Machine-learning estimates, not calculations

surrogate r2SCAN+rVV10 predicts that P-6m2 MoP(0001) on P63/mmc Ho(10-11) has a work of separation of 3.94 J/m².
surrogate r2SCAN+rVV10 gives LaSn3 (111) (Pm-3m) deposited on Co2FeGa (111) (Fm-3m) a work of separation of 3.03 J/m².
surrogate r2SCAN+rVV10 gives Nb (111) (Im-3m) deposited on Sr (0001) (P63/mmc) a work of separation of 1.82 J/m².
surrogate r2SCAN+rVV10 gives GaP (110) (F-43m) deposited on SrH2 (100) (Pnma) a work of separation of 1.21 J/m².
surrogate r2SCAN+rVV10 predicts that R-3m CuFeO2(01-12) on Pm-3m BaZrO3(100) has a work of separation of 1.57 J/m².
surrogate r2SCAN+rVV10 gives Ti5Si3 (0001) (P63/mcm) deposited on Nd (0001) (P63/mmc) a work of separation of 2.74 J/m².
surrogate r2SCAN+rVV10 predicts that HgIn (01-12) (R-3m) deposited on Li2CN2 (101) (I4/mmm) (remark: this method failed a lab check: work of separation) has a work of separation of 0.4 J/m².
surrogate r2SCAN+rVV10 gives Sb2Te (0001) (P-3m1) deposited on Bi2Te3 (0001) (R-3m) (remark: this method failed a lab check: work of separation) a work of separation of 0.37 J/m².
surrogate r2SCAN+rVV10 predicts that Pbam Bi2Al4O9(010) on F-43m SiGe(110) has a work of separation of 0.91 J/m².
surrogate r2SCAN+rVV10 gives CrO2 (110) (P42/mnm) deposited on Ti2C (100) (Fd-3m) a work of separation of 6.51 J/m².
surrogate r2SCAN+rVV10 predicts that I-42d AgAlS2(110) on P-3m1 HfS2(0001) has a work of separation of 0.21 J/m².
surrogate r2SCAN+rVV10 gives LiTl (100) (Pm-3m) deposited on Si3Ge (110) (P-4m2) [diamond structure (100)] (remark: this method failed a lab check: work of separation) a work of separation of 1.65 J/m².